Compound, Space group, Functional, Young modulus [GPa]
NbV3Pd12, P4/mmm, ML-r2SCAN meta-GGA, 221
tetragonal CrWF4, "I4/mmm, no. 139", ML-r2SCAN meta-GGA, 48.5
orthorhombic AgCoNiAl, "F222, no. 22", ML-r2SCAN meta-GGA, 145
trigonal BaSn2O6, "P-31m, no. 162", ML-r²SCAN+U, 86